Estimates from a network trained on simulations (not calculations).

Calculations on In0.5Ga0.5As0.5P0.5/In0.125Al0.875P on GaAs(001) with ML-HSE06 + spin-orbit coupling (remark: this method failed a lab check) yield a valence band offset of In<sub>0.5</sub>Ga<sub>0.5</sub>As<sub>0.5</sub>P<sub>0.5</sub> with respect to In<sub>0.125</sub>Al<sub>0.875</sub>P of 0.73 eV.